formula; theory; remark; work of separation [J/m²]
Fd-3m Bi2Ir2O7(111) on P63/mmc Hf(0001); ML-r²SCAN+rVV10; this method failed a lab check; 5.55
lanthanum dihydride (111) [Fm-3m] with a titanium aluminide (110) [P4/mmm] overlayer; ML-r²SCAN+rVV10; this method failed a lab check; 1.77
cuprous oxide (111) [Pn-3m] with a cesium hexachloroplumbate(IV) (110) [Fm-3m] overlayer; ML-r²SCAN+rVV10; this method failed a lab check; 0.94
BaCu2Se2 (001) [Pnma] with a BaSiN2 (010) [Cmce] overlayer; ML-r²SCAN+rVV10; this method failed a lab check; 0.91
YCuS2 (100) [Pnma] with a titanium disilicide (010) [Cmcm] overlayer; ML-r²SCAN+rVV10; this method failed a lab check; 1.39
Bi2GeTe4 (0001) [R-3m] with a molybdenum dioxide (10-1) [P21/c] overlayer, lattice match 2; ML-r²SCAN+rVV10; this method failed a lab check; 0.27
P-4m2 Si3Ge(110) [diamond structure (100)] on F-43m BeSe(110); ML-r²SCAN+rVV10; this method failed a lab check; 1.01
SiC2N4 (110) [Pn-3m] with a MgMoN2 (10-12) [P63/mmc] overlayer; ML-r²SCAN+rVV10; this method failed a lab check; 0.95